Estimated by a model fitted to DFT

| formula | space group | system | method | remark | result |
|---|---|---|---|---|---|
| wurtzite GaN | P6$_{3}$mc | K$_{\mathrm{i}}$-F$_{\mathrm{i}}$ pair | ML-estimated DFT-HSE06 | - | association energy ((F$_{\mathrm{i}}$–K$_{\mathrm{i}}$)$^{+}$ from F$_{\mathrm{i}}^{0}$ + K$_{\mathrm{i}}^{+}$, positive means attraction) 0.48 eV |
| C | Fd-3m | Au on C's site next to Si on C's site | ML-DFT-HSE06 | - | association energy (neutral defects, positive means attraction) 1.1 eV |
| MgO | Fm$\bar{3}$m | migration of the chromium interstitial, rock-salt, 2+ charge state | ML-predicted DFT-r2SCAN | - | migration barrier 0.67 eV |
| In$_{2}$O$_{3}$ | Ia$\bar{3}$ | migration of the silicon interstitial, bixbyite, neutral charge state | ML-estimated DFT-HSE06 | - | migration barrier 1.58 eV |
| rutile GeO2 | P42/mnm | interstitial Cu next to interstitial H | estimated DFT-HSE06 | - | association energy ((Cu$_{\mathrm{i}}$–H$_{\mathrm{i}}$)$^{2+}$ from Cu$_{\mathrm{i}}^{+}$ + H$_{\mathrm{i}}^{+}$, positive means attraction) -0.03 eV |
| c-Si | - | Fe$_{\mathrm{i}}$-N$_{\mathrm{Si}}$ pair | estimated DFT-HSE06 | shallow levels aren't counted | (0/-) thermodynamic transition level above the valence band edge 1.1 eV |
| 4H-SiC | P6$_{3}$mc | O$_{\mathrm{i}}$-Se$_{\mathrm{Si}}$ pair | ML-estimated DFT-HSE06 | shallow levels aren't counted | (2+/0) thermodynamic transition level above the valence band edge 1.31 eV |
| c-BN | - | H$_{\mathrm{i}}$-Li$_{\mathrm{B}}$ pair | surrogate DFT-HSE06 | shallow levels aren't counted | (+/0) thermodynamic transition level above the valence band edge 0.2 eV |
| α-Al$_{2}$O$_{3}$ | R$\bar{3}$c | H$_{\mathrm{i}}$-Y$_{\mathrm{Al}}$ pair | ML-estimated DFT-HSE06 | - | association energy ((Y$_{\mathrm{Al}}$–H$_{\mathrm{i}}$)$^{-}$ from Y$_{\mathrm{Al}}^{0}$ + H$_{\mathrm{i}}^{-}$, positive means attraction) 0.45 eV |
| zinc-blende GaAs | F-43m | Ag on Ga's site next to a vacancy of As | ML-DFT-HSE06 | - | association energy ((Ag$_{\mathrm{Ga}}$–V$_{\mathrm{As}}$)$^{-}$ from Ag$_{\mathrm{Ga}}^{2-}$ + V$_{\mathrm{As}}^{+}$, positive means attraction) 1.6 eV |
| monoclinic ZrO$_{2}$ | - | Hf$_{\mathrm{Zr}}$-Ca$_{\mathrm{Zr}}$ pair | ML-estimated DFT-HSE06 | shallow levels aren't counted | (0/2-) thermodynamic transition level above the valence band edge 1.26 eV |
| antiferrodistortive TiSrO$_{3}$ | - | pair made of vanadium in an interstitial position and a scandium-for-strontium substitution | ML-estimated DFT-HSE06 | - | association energy ((Sc$_{\mathrm{Sr}}$–vanadium$_{\mathrm{i}}$)$^{2+}$ from Sc$_{\mathrm{Sr}}^{+}$ + vanadium$_{\mathrm{i}}^{+}$, positive means attraction) 0.37 eV |
| MoS$_{2}$ | P6$_{3}$/mmc | migration of the hydrogen interstitial, bulk 2H, 1+ charge state | ML-DFT-r2SCAN | - | migration barrier 0.53 eV |
| rutile TiO$_{2}$ | P4$_{2}$/mnm | Zr$_{\mathrm{Ti}}$-Sc$_{\mathrm{Ti}}$ pair | ML-estimated DFT-HSE06 | shallow levels aren't counted | (+/0) thermodynamic transition level above the valence band edge 0.31 eV |
| Co | P6$_{3}$/mmc | migration of the nitrogen interstitial, hcp | ML-DFT-r2SCAN | - | migration barrier 1.11 eV |
| w-AlN | - | Re$_{\mathrm{Al}}$-O$_{\mathrm{N}}$ pair | ML-estimated DFT-HSE06 | - | association energy ((O$_{\mathrm{N}}$–Re$_{\mathrm{Al}}$)$^{2-}$ from O$_{\mathrm{N}}^{-}$ + Re$_{\mathrm{Al}}^{-}$, positive means attraction) 1.26 eV |